# Properties predicted by machine learning for possibly hypothetical materials (not simulated directly)

Formula & Symmetry & System & Theory & Remark & Result \\
\hline
Cu1 In1 Ru2 Sc4 & R-3m & - & ML-DFT (r2SCAN) & - & reflectance (dip in reflectance) 39.7 % \\
Bi(0001) on SiO2(100) (rutile structure) & - & - & ML-r2SCAN+rVV10 & this method failed a lab check & work of adhesion (at most twice the metal's surface energy) 0.224 J/m² \\
MgCa3Te4 & P63/mmc & at 300 K & ML-r2SCAN+rVV10 & - & four phonon percent of heat carrying phonons scattering 9.9 \\
Co5 Fe5 In1 Na1 & Cmmm & - & ML-DFT (r2SCAN) & - & volume 13.8 Å³/atom \\
Co1 Fe1 O5 Ti1 & C2/c & - & ML-r2SCAN+U & - & largest atomic moment 3.83 μB \\
Pa1 Ta3 & P6$_{3}$/mmc & - & ML-DFT (r2SCAN) & - & elastic constant (C44) 43.0 GPa \\
Cs2 O6 Pa1 U1 & P4/mmm & - & ML-r2SCAN shifted to the HSE06 gap & - & refractive index at long wavelengths 2.00 \\
La4S3 & I-43d & - & ML-DFT (r2SCAN) & - & states at Fermi level 0.499 per eV per atom \\